Surrogate-model predictions for real and hypothetical materials:

| Formula | Symmetry | Functional | Phonon contribution to the Helmholtz free energy (T = 200 K) [meV/atom] |
|---|---|---|---|
| MnTe2O5 | Pbcn | ML-r2SCAN+U | 41.9 |
| Y₁₈Al₇In₁₄ | P3 | ML-r2SCAN | -5.0 |
| La₂CuFeO₆ | P2₁/c | ML-r2SCAN+U | 43.2 |
| Pr2MgRuO6 | P2 | ML-r2SCAN | 50.0 |
| LiLa₃SiS₇ | P2₁/c | ML-r2SCAN | 21.8 |
| K2CN2 | C2/m | ML-r2SCAN | 59.0 |
| SbW | Amm2 | ML-r2SCAN | -1.3 |
| Ta5Nb2W | Pbam | ML-r2SCAN | -1.8 |